crystal; space group; system; method; remark; result
orthorhombic Ni4PdSr; Cmcm, #63; neutral nickel monovacancy (V_Ni), Ni-rich chemical potentials; ML-DFT-r2SCAN; -; formation energy 0.47 eV
hexagonal Pt8Fe3Al9Y4; P6/mmm, #191; -; ML-DFT-r2SCAN; -; resistivity at 300 K 54 μΩ cm
orthorhombic MoUS5; Pcca, #54; -; ML-r2SCAN+U; without LO-TO splitting; highest zone-center phonon 468 cm-1
amorphous Ge0.89Ba0.06B0.05O1.92; -; -; ML-DFT-r2SCAN; a learned potential made the glass; static dielectric constant 6.65